Surrogate-model predictions

A nearest-neighbor pair of a Cu interstitial and F replacing an O atom in monoclinic HfO2 was studied in ML-HSE06 (remark: shallow levels aren't counted), where its thermodynamic charge transition level (0/-2) from the valence band equals 5.37 eV.